Task: estimate the ML-r2SCAN+rVV10 with HSE06 band edges result for the Dy_Cd defect in cadmium tin phosphide (CdSnP2) (I-42d, #122) (in the growth environment that most promotes this defect) (remark: further charges may be stable).
Answer: defect formation energy of the +1 charge state for E_F at the valence band edge 0.84 eV